Mg in R-3m, isolated Fe solute atom by ML-r2SCAN+rVV10 => solution energy referenced to the solute's elemental chemical potential 1.1 eV
KTaO3/PbZrxGe1−xO3 (x = 0.25) heterostructure, strained to SrTiO3 (001) by an ML model of a dielectric-dependent hybrid+SOC (remark: this method failed a lab check) => valence band offset (KTaO3 relative to PbZr0.25Ge0.75O3) -1.0 eV
Ag (111)/fluorite-structured CeO2 (111) interface by ML-r2SCAN+rVV10 with HSE06 band edges => n-type SBH 0.8 eV
CaAg10Cu18Zn3 in Pmm2, (111) surface by ML-RPBE => RPBE adsorption energy of H -0.2 eV
Nb2O3(TeO4)2 in C2/c by ML-r2SCAN => optical dielectric constant calculated with r2SCAN 4.7
Cu8Ga3Sb in R-3m, (0001) surface by ML-RPBE => RPBE adsorption energy of H 0.2 eV
TiN (001)/delafossite-structured CuAlO2 (01−12) interface by ML-r2SCAN+rVV10 (remark: this method failed a lab check) => work of separation W_sep 1.1 J/m2
Pmmn Cu3Sn(001) on P4/mbm KAlF4(001) by ML-r2SCAN+rVV10 with HSE06 band edges (remark: this method failed a lab check) => n-type SBH 5.5 eV
CaGe/GaSb (100) metal-semiconductor junction by ML-r2SCAN => specific interface energy γ_i -0.2 J/m2
a-HfO2/Pt3Cu interface, interfacial oxygen 7 nm⁻² by ML-r2SCAN (remark: a learned potential made the glass; this method failed a lab check) => effective metal work function 6.2 eV
Ti2Zn4Se7S in P-1 by ML-r2SCAN => effective hole mass 1.0 m0
Ta11Al6C6 in P6222 by ML-r2SCAN => electron-phonon resistivity at 300 K 50 μΩ·cm